Calculated results with some random noise added

When Si on Hf's site next to Ti on Hf's site in monoclinic HfO2 in P21/c is calculated with approximate HSE, the binding energy E_b (neutral pair from neutral constituents, energy cost of separating the pair) is 0.45 eV.